Within ML-HSE06, Na2Cd2Ag2Sn4Se9S (space group C2) is found to have a predicted band gap of 1.31 eV.